Rough figures, taken from calculations and perturbed at random

{"formula": "monoclinic ZrO2", "sg": "P21/c", "case": "Mg on the Zr site paired with Mg at a Zr site", "xc": "approximate HSE06", "binding energy (positive if they attract) (Mg_Zr(-2) + Mg_Zr(-2) → Mg_Zr–Mg_Zr(-4)) [eV]": -0.16}
{"formula": "monoclinic HfO2", "case": "one Ti atom in place of a host Hf atom with substitutional S on the O site as its nearest neighbour", "xc": "approximate HSE06", "binding energy (positive if they attract) (between neutral defects) [eV]": 0.41}
{"formula": "rock-salt MgO", "case": "first-neighbour pair formed by the B_Mg substitutional defect and a single Al atom replacing Mg", "xc": "approximate HSE06", "remark": "Al_Mg–B_Mg can rearrange into a lower defect", "binding energy of the pair in charge state +2 [eV]": -0.07}
{"formula": "bixbyite Sc2O3", "case": "Cl_O bound to a nearest-neighbour O vacancy [+3]", "xc": "approximate r2SCAN", "rate-limiting migration barrier (in all three dimensions) [eV]": 1.86}